Surrogate-model predictions for real and hypothetical materials (not calculations).

Within ML-r2SCAN+rVV10, Cd3HgTe4 [P-43m] (remark: without LO-TO splitting) is found to have a highest zone-center phonon frequency of 148 cm-1.
Within ML-r2SCAN+U, Sr2CoO4Cl [Pbcm] (remark: without LO-TO splitting) is found to have a highest zone-center phonon frequency of 823 cm-1.
Within ML-DFT-HSE06, V3Cr3Cu4Mo6W3O42 [P-1] (remark: without LO-TO splitting) is found to have a highest zone-center phonon frequency of 1014 cm-1.
Within ML-r2SCAN+rVV10, Na8SnAs4 [Fd-3m] (remark: without LO-TO splitting) is found to have a highest zone-center phonon frequency of 230 cm-1.
K2Mg(SeO3)2 [R-3m] was studied in ML-DFT-r2SCAN (remark: without LO-TO splitting), where its highest zone-center phonon frequency equals 830 cm-1.
Within ML-DFT-r2SCAN, Cd3Zn4Al4Se12 [P1] (remark: without LO-TO splitting) is found to have a highest zone-center phonon frequency of 387 cm-1.
Within ML-r2SCAN+U, inverse trirutile Mn2TeO6 [P42/mnm] (remark: without LO-TO splitting) is found to have a highest zone-center phonon frequency of 758 cm-1.
Within ML-DFT-r2SCAN, Ag2ZnGeSe4 [Pc] (remark: without LO-TO splitting) is found to have a highest zone-center phonon frequency of 267 cm-1.